Machine-learning estimates, not calculations

Calculations on a Pt (111) (Fm-3m)/Ir (100) (Fm-3m) stack with estimated r2SCAN+rVV10 yield a work of separation of 4.7 J/m². With estimated r2SCAN+rVV10, we obtain for Fm-3m InTe(100) on Pm-3m CuAu3(100) a work of separation of 1.54 J/m². Calculations on a ZnCl<sub>2</sub> (010) (Pna2<sub>1</sub>)/BiOBr (001) (P4/nmm) stack with estimated r2SCAN+rVV10 yield a work of separation of 0.19 J/m². Calculations on P6/mmm ZrB2(11-20) on P21/m NbSe3(10-1) with estimated r2SCAN+rVV10 yield a work of separation of 1.32 J/m². With estimated r2SCAN+rVV10, we obtain for F-43m ScPtSb(110) on I-42d AgInTe2(110) a work of separation of 1.46 J/m². With estimated r2SCAN+rVV10, we obtain for a C (110) (Fd-3m)/RbHoO<sub>2</sub> (0001) (R-3m) stack a work of separation of 0.44 J/m². Calculations on an In<sub>4</sub>Sn<sub>3</sub>O<sub>12</sub> (100) (P-1)/PrSF (001) (P4/nmm) stack with estimated r2SCAN+rVV10 yield a work of separation of 0.92 J/m². With estimated r2SCAN+rVV10, we obtain for a BiSe<sub>2</sub> (100) (C2/m)/Cu<sub>2</sub>HgSiTe<sub>4</sub> (110) (I-42m) stack a work of separation of 0.64 J/m². With estimated r2SCAN+rVV10, we obtain for Fm-3m ScB12(111) on P63mc BeO(10-10) (remark: this method failed a lab check: work of separation) a work of separation of 1.82 J/m². Calculations on Pmmn TaNi3(010) on I-42m Cu2HgSiTe4(001) with estimated r2SCAN+rVV10 (remark: this method failed a lab check: work of separation) yield a work of separation of 2.85 J/m². Calculations on a Nb<sub>4</sub>O<sub>5</sub> (100) (P4<sub>2</sub>/nmc)/CaF<sub>2</sub> (110) (Fm-3m) stack with estimated r2SCAN+rVV10 (remark: this method failed a lab check: work of separation) yield a work of separation of 1.27 J/m². With estimated r2SCAN+rVV10, we obtain for an Au (111) (Fm-3m)/GdTaO<sub>4</sub> (010) (P2/c) stack (remark: this method failed a lab check: work of separation) a work of separation of 0.55 J/m².